LaSr2Ge9 in P4/mmm, No. 123 by ML-r2SCAN meta-GGA -> volume 22.4 Å³ per atom
Be2(BO3)I in Cc by ML-r2SCAN shifted to the HSE06 gap -> predicted onset above band gap 0.418 eV